Values estimated by a neural network

CK3O8V [Cm], temp. 300 K by ML-r2SCAN meta-GGA → κ_lat without phonon-isotope scattering 0.9 W/(m K)
Tm2FeO2Cl4 [P-1] by ML-r2SCAN+D4 → E_f -2.7 eV atom⁻¹
a-Zn0.44Sn0.22Ga0.2Al0.14O1.39 by ML-r2SCAN+rVV10 (remark: a learned potential made the glass) → elastic modulus 113 GPa
La2Pt3S2 [I2_13] by ML-r2SCAN meta-GGA → shear modulus G 23 GPa